About these data: all values are estimated by a machine-learned model of the named method and are neither calculated nor measured. Some random noise has been added.

This section concerns an interface holding 9.0e14 Cl atoms per square centimetre between W(110) and ZrC(001) (remark: this method has passed no lab check, and failed one on pairs that react), whose separation energy per unit area (after relaxation, impurity kept on the side that minimizes the energy) in ML-r²SCAN+rVV10 is 0.7 J/m2.
Result for Ta-terminated Ta2N(0001) covered first with 11.0 atoms/nm² of S and then with Sb(0001) (remark: this method has passed no lab check, and failed one on pairs that react), ML-r²SCAN+rVV10 level, relaxed work of separation (cost per unit area of detaching the film, with the impurity on the more favourable face): 0.26 J/m2.
The bulk-to-interface transfer energy (dopant energy at the best interface site minus that in the semiconductor) for the Mn_i defect at the interface of Si(110) with an overlayer of CoSi2 (fluorite type) (remark: an idealized interface), according to ML-r2SCAN, is -3.0 eV.
Property: relaxed separation energy per unit area; system: an overlayer of Zn(0001) on W-terminated WC(0001) with a sheet density of 1.2e15 B atoms per cm² at the buried interface (remark: not checked against measurements); ML-r2SCAN value: 0.94 J/m2.
At the ML-r2SCAN level, the relaxed separation energy per unit area for the CuZn(110)/GaN(10-10) stack with 0.19 ML of N between the layers (remark: not checked against measurements) is about 1.3 J/m2.
At the ML-r2SCAN level, the segregation energy (energy change on moving the dopant from inside the semiconductor to its most stable interface site) for Mg at a site normally held by Si at the junction of TaN and Si(111) (remark: an idealized interface) is -4.14 eV.
The ML-r2SCAN dopant segregation energy (best interface site relative to the semiconductor interior, negative if the interface is preferred) for an extra Hf atom between lattice sites where Ti5Ge3 (Mn5Si3 type) meets SiGe(110) (remark: an idealized interface) is about -1.9 eV.
We report the ML-r2SCAN dopant segregation energy for VN (rock salt) on Si(001) with the C-on-Si substitution at the interface (remark: an idealized interface) as about -0.98 eV.
Within ML-HSE06, the binding energy (positive if they attract) (between neutral defects) for the (Cd_Ga + Re_Ga) complex in alpha-gallium mononitride comes to about 1.7 eV.
Our ML-HSE06 estimate of the neutral-interstitial binding energy for the Zn_i defect bound to a vacancy with four Se on neighbouring lattice sites in silicon is about 1.1 eV.
[ML-HSE06] The E_bind (energy released on pairing) for neutral defects for a C–Sn defect pair (C(P)–Sn(In)) in indium phosphide is about 1.5 eV.
For a system consisting of a defect pair of a Mo dopant on a N site and a Cl dopant on an O site in sinoite (Si2N2O), the ML-HSE06 binding energy Eb for neutral pair from neutral constituents (positive if bound) is 4.02 eV.
If ML-HSE06 is used for Ti on La's site next to interstitial Na in rhombohedral LaAlO3 (R-3c), the resulting E_bind (neutral defects, positive means attraction) is 3.2 eV.
